Formula; Symmetry; Case; Theory; Ionization energy [eV]
Br4CaRb2(110) surface; Pbam, orthorhombic; -; ML-DFT (r2SCAN); 5.94
Ba4PSe4Tl(110) surface; Cmc2_1, orthorhombic; -; ML-DFT (r2SCAN); 4.09
Ag3HfKS4(100) surface; P-43m, cubic; -; ML-DFT (r2SCAN); 4.16
Ca2S4Sn(112) surface; Cmcm, orthorhombic; -; ML-r2SCAN+rVV10; 5.68
BBa6Ca3In2Sb9(10-10) surface; P6_3/m, hexagonal; -; ML-r2SCAN+rVV10; 3.58
CdNa4O3(001) surface; I-4m2, tetragonal; -; ML-r2SCAN+rVV10; 3.17
CuGa3P2Te2; P-4m2; (210) surface; ML-DFT (r2SCAN); 5.03
S6Sb3Y(011) surface; P2_1/c, monoclinic; -; ML-DFT (r2SCAN); 5.63